AgInSSe [I212121] was studied in ML-r2SCAN and r2SCAN+rVV10, where its highest polar longitudinal optical phonon frequency equals 318 cm-1.